# Neural-network predictions for known or invented materials

| compound | space group | system | theory | lattice thermal diffusivity (D_lat) [mm²/s] |
|---|---|---|---|---|
| BaCuLaTe2Se | Cmcm | 300 K | ML-r2SCAN+rVV10 | 1.17 |
| SmHP4O12 | P-1 | 300 K | ML-DFT-r2SCAN | 0.95 |
| Ca9Cd3SnS13 | Fddd | at 300 K | ML-DFT-r2SCAN | 1.44 |
| Rb2Na14Zr3O14 | Immm | 300 K | ML-DFT-r2SCAN | 0.91 |